amorphous Al-Si-Ti-O-N (cation ratio Al:Si:Ti = 76:20:4, N/(N+O) = 0.07) was studied in ML-r²SCAN+rVV10 (remark: a learned potential made the glass), where its mean bond length equals 1.792 Å.

amorphous Zr60N40 at 2.613 g/cm³ was studied in ML-r²SCAN+rVV10 (remark: a learned potential made the glass), where its mean bond length equals 2.356 Å.

amorphous Zr62Bi27Nb11 oxide was studied in ML-r²SCAN+rVV10 (remark: a learned potential made the glass), where its mean bond length equals 2.160 Å.

Within ML-r2SCAN, amorphous La44Al49N7 (remark: a learned potential made the glass) is found to have a mean bond length of 3.207 Å.

Within ML-r²SCAN+rVV10, amorphous Si56Al26Y18 oxide (remark: a learned potential made the glass) is found to have a mean bond length of 1.845 Å.

amorphous C57W43 at 2.254 g/cm³ was studied in ML-r²SCAN+rVV10 (remark: a learned potential made the glass), where its mean bond length equals 1.955 Å.

Within ML-r²SCAN+rVV10, amorphous Te62Ti24Fe14 oxide (remark: a learned potential made the glass) is found to have a mean bond length of 1.949 Å.

amorphous Al63Sb27P10 oxide was studied in ML-r²SCAN+rVV10 (remark: a learned potential made the glass), where its mean bond length equals 1.847 Å.